Estimates for ideal, clean interfaces

* Tl(0001) on a Bi2O3(−101) substrate: estimated r2SCAN+rVV10 (remark: this method failed a lab check: a work of adhesion's change between two substrates) interfacial cleavage energy 0.57 J/m²
* Fm-3m Ag(111) on Pbam Y4C5(010): estimated r2SCAN+rVV10 work of separation (WoS) 1.87 J/m²
* orthorhombic VB(010) on top of hexagonal MoN(10-11): estimated r2SCAN+rVV10 work of separation (WoS) 4.95 J/m²
* monoclinic ZrTe3(001) on top of orthorhombic Cu3Sn(021): estimated r2SCAN+rVV10 work of separation (WoS) 0.73 J/m²
* body-centered cubic Nb(111) on top of hexagonal Co(0001): estimated r2SCAN+rVV10 work of separation (WoS) 4.07 J/m²
* face-centered cubic Pt(110) on top of orthorhombic CaNb2O4(100): estimated r2SCAN+rVV10 (remark: this method failed a lab check: work of separation) work of separation (WoS) 2.44 J/m²
* bct In(101) on top of pyrite-type PdSb2(111): estimated r2SCAN+rVV10 work of separation (WoS) 2.09 J/m²
* Pm-3m VRh3(110) on Immm K2PtS2(011): estimated r2SCAN+rVV10 (remark: this method failed a lab check: work of separation) work of separation (WoS) 1.31 J/m²
* B2 ThTe(110) on top of tetragonal NbTe4(110): estimated r2SCAN+rVV10 work of separation (WoS) 1.56 J/m²
* orthorhombic HfSi2(010) on top of cubic ZnS(110): estimated r2SCAN+rVV10 (remark: this method failed a lab check: work of separation) work of separation (WoS) 1.56 J/m²
* ilmenite-type CaSnO3(0001) on top of hexagonal K3P(0001): estimated r2SCAN+rVV10 work of separation (WoS) 1.29 J/m²
* cubic MgAu(111) on top of hexagonal HfB2(0001): estimated r2SCAN+rVV10 work of separation (WoS) 3.47 J/m²
* cubic TbHg(110) on top of tetragonal InGaSb2(100) [zincblende (110)]: estimated r2SCAN+rVV10 (remark: this method failed a lab check: work of separation) work of separation (WoS) 1.6 J/m²
* Fd-3m LuIr2(100) on P63/mmc Pt2Si3(10-10): estimated r2SCAN+rVV10 work of separation (WoS) 3.54 J/m²
* Pm-3m CoGa(110) on I-42d ZnGeAs2(110): estimated r2SCAN+rVV10 (remark: this method failed a lab check: work of separation) work of separation (WoS) 1.65 J/m²
* P4/mmm MnAl(001) on P63/mmc Cr2AlC(0001): estimated r2SCAN+rVV10 work of separation (WoS) 5.18 J/m²
* cubic ScS(100) on top of orthorhombic ZrGe2(001): estimated r2SCAN+rVV10 work of separation (WoS) 1.61 J/m²
* I4/mmm NbPd3(101) on Fd-3m SrPd2(111): estimated r2SCAN+rVV10 work of separation (WoS) 2.6 J/m²
* tetragonal LuVO4(100) on top of cubic GeTe(111): estimated r2SCAN+rVV10 work of separation (WoS) 0.38 J/m²
* P63/mmc Zr(0001) on Fd-3m LaMg2(111): estimated r2SCAN+rVV10 work of separation (WoS) 2.48 J/m²
* P63/mmc Pr(0001) on P-3m1 SrMg2N2(0001): estimated r2SCAN+rVV10 (remark: this method failed a lab check: work of separation) work of separation (WoS) 1.7 J/m²
* orthorhombic Zr3AlN(001) on top of tetragonal Ba2CaWO6(112): estimated r2SCAN+rVV10 (remark: this method failed a lab check: work of separation) work of separation (WoS) 1.96 J/m²
* rhombohedral Bi(01-12) on top of post-perovskite CaPtO3(001): estimated r2SCAN+rVV10 (remark: this method failed a lab check: work of separation) work of separation (WoS) 1.12 J/m²
* cubic ZnS(110) on top of rhombohedral KLaO2(10-14): estimated r2SCAN+rVV10 work of separation (WoS) 0.64 J/m²